Formula  Space group  Functional  Atomization energy per atom [eV/atom]
CaRhAl4As2  R-3m  ML-r2SCAN  4.25